All values below are estimates from a machine-learned model of what the named method would give, not calculations or measurements. Some random noise has been added.

With the ML-predicted DFT-HSE06 functional, the pairing energy (positive means attraction) for neutral pair from neutral constituents for phosphorus substituting for titanium neighboring the lithium interstitial (P_Ti–Liᵢ) in tetragonal SrTiO₃ (I4/mcm) works out to 1.3 eV.
Turning to a defect pair of Ag at an interstitial site and S at an interstitial site in 3C-SiC (F-43m, No. 216), the ML-predicted DFT-HSE06 association energy (neutral pair from neutral constituents, energy cost of separating the pair) amounts to 2.4 eV.
Next is the Li interstitial neighboring Se incorporated on the O sublattice in quartz-type germanium dioxide, where ML-predicted DFT-HSE06 puts the binding energy (positive if they attract) (between neutral defects) at about -0.3 eV.
When an extra vanadium atom on the monolayer paired with a single tellurium atom replacing Se at nearest-neighbour distance in ML MoSe2 is treated with ML-predicted DFT-HSE06, the association energy (energy released on pairing, with all species neutral) is -0.47 eV.
The binding energy of the complex (neutral defects, energy cost of separating the pair) that ML-predicted DFT-HSE06 assigns to the Bi-Fe pair (Bi_Te–Fe_i) in cubic ZnTe is 2.0 eV.
The ML-predicted DFT-HSE06 number for the association energy for neutral defects (energy released on pairing) of a vacancy of C next to interstitial Pt in 3C-SiC (F-43m) is 7.38 eV.
The binding energy E_b (positive = bound) for neutral pair from neutral constituents that ML-predicted DFT-HSE06 assigns to a complex of a Ru interstitial and a Nb interstitial in cubic BAs (F-43m, No. 216) is about 1.50 eV.
